Rough figures, taken from calculations and perturbed at random

Formula  Symmetry  System  Theory  Remark  Result
HfSiO4  I41/amd  complex of silicon at a hafnium site and titanium replacing a hafnium atom  approximate HSE06  -  binding energy (positive if they attract) (Si_Hf(0) + Ti_Hf(-1) → Si_Hf–Ti_Hf(-1)) 0.38 eV
β-Si3N4  -  Si vacancy  approximate HSE06  v_Si can rearrange into a lower defect  transition level above valence band (-1/-2) 1.28 eV
α-quartz SiO2  -  Zr_Si-Na_i pair  approximate HSE06  the host may rearrange around Zr_Si–Na_i(-1); the host may rearrange around Na_i(-1)  binding energy (positive if they attract) (Zr_Si(0) + Na_i(-1) → Zr_Si–Na_i(-1)) 1 eV
monoclinic HfO2  -  interstitial H beside a W atom occupying a Hf site  approximate HSE06  -  binding energy, neutral complex from neutral partners 2.04 eV